Estimates for ideal, clean interfaces

formula	method	remark	work of separation [J/m²]
Rh(001) on Ca-ended CaSnO3(010) (orthorhombic perovskite structure)	ML-r2SCAN+rVV10	this method failed a lab check: a work of adhesion's change between two substrates	1.39
trigonal Ta₂C (0001) covered by hexagonal Tm (0001)	ML-r2SCAN+rVV10	-	3.63